Machine-learning estimates, not calculations

trigonal Ni2In3 (10-10) covered by CuAu-type NbIr (100) by estimated r2SCAN+rVV10 → work of separation per unit area 3.5 J/m²
Pm-3m VTc(110) on R-3m Y2C(0001) by estimated r2SCAN+rVV10 → work of separation per unit area 3.1 J/m²
Pm-3m CoGa(110) on Pm-3m TiRe(100) by estimated r2SCAN+rVV10 → work of separation per unit area 4.4 J/m²
rhombohedral LiCoO2 (10-14) covered by α-Ta (110) by estimated r2SCAN+rVV10 (remark: this method failed a lab check: work of separation) → work of separation per unit area 4.1 J/m²
P-3m1 Ta2C(0001) on Fm-3m PtSn2(111) by estimated r2SCAN+rVV10 → work of separation per unit area 2.7 J/m²
cubic PbSe (110) covered by α-Al (111) by estimated r2SCAN+rVV10 (remark: this method failed a lab check: work of separation) → work of separation per unit area 0.8 J/m²
monoclinic ZrS3 (001) covered by cubic V3Sb (110) by estimated r2SCAN+rVV10 (remark: this method failed a lab check: work of separation) → work of separation per unit area 4.3 J/m²
orthorhombic BaI2 (001) covered by rhombohedral KNdTe2 (0001) by estimated r2SCAN+rVV10 → work of separation per unit area 0.3 J/m²
trigonal Zr5Te6 (11-20) covered by tetragonal Nb5Te4 (100) by estimated r2SCAN+rVV10 → work of separation per unit area 0.5 J/m²
cubic MgAg (111) covered by cubic YPd3 (110) by estimated r2SCAN+rVV10 → work of separation per unit area 3.3 J/m²
P4/nmm Ta2Se(001) on P4/nmm CaHBr(001) by estimated r2SCAN+rVV10 (remark: this method failed a lab check: work of separation) → work of separation per unit area 0.2 J/m²
face-centered cubic Pt (111) covered by cubic Laves phase ZrW2 (100) by estimated r2SCAN+rVV10 → work of separation per unit area 6.3 J/m²
C2/c Cu6Sn5(110) on R32 Ni3Se2(10-11) by estimated r2SCAN+rVV10 → work of separation per unit area 1.2 J/m²
L21 Co2FeSi (111) covered by face-centered cubic Au (111) by estimated r2SCAN+rVV10 → work of separation per unit area 3.3 J/m²
P42/mnm MgH2(101) on I41/amd TaBO4(110) by estimated r2SCAN+rVV10 → work of separation per unit area 2.1 J/m²
face-centered cubic Pt (100) covered by orthorhombic Cr3C2 (100) by estimated r2SCAN+rVV10 → work of separation per unit area 5.5 J/m²